crystal  space group  theory  remark  result
UV2Sb3  I4/mmm  ML-r2SCAN  -  A^U 0.36
Cs2Cu2USe4  Cm  ML-HSE06  -  predicted minimum vertical gap between the valence and conduction bands 1.82 eV
La4RhSeTe2  Pmm2  ML-r2SCAN  -  lowest bulk plasmon energy 11.7 eV
BiSe2  C2/c  ML-r2SCAN  -  hole Fröhlich parameter αh 0.74
Er3Co2Si4  C2/m  ML-r2SCAN  -  Debye temperature θD 397 K
Sr3Zr2V2Fe3Ge4  P-4m2  ML-r2SCAN  -  maximum Drude plasma frequency 2.44 eV
TiHf5Ir2  P-4m2  ML-r2SCAN  probably metallic, and in good metals electrons carry most of the heat  minimum lattice thermal conductivity 0.559 W m⁻¹ K⁻¹
Y3MgRu8  R3m  ML-r2SCAN  -  reflectance at 450 nm 65.4 %
SrMoF6  R-3  ML-r²SCAN+U shifted to the HSE06 gap  -  ordinary refractive index at 589 nm 1.51
CsZr3Rh4  R-3m  ML-r2SCAN  -  imaginary part of the dielectric constant due to interband transitions at 0.75 eV 34.6
K2LiYF6  Fm-3m  ML-r2SCAN  -  hole Fröhlich parameter αh 17.5
amorphous Ta81Hf11Zr8 oxide  -  ML-r²SCAN+rVV10  a learned potential made the glass  average cation coordination 5.80